Estimated by a model fitted to DFT

cubic YPt2 (110)/cubic PrHg (110) interface by ML-estimated r²SCAN+rVV10 -> work of separation 2.82 J/m²
rhombohedral NaYS2 (0001)/tetragonal BaHI (001) interface by ML-estimated r²SCAN+rVV10 -> work of separation 0.19 J/m²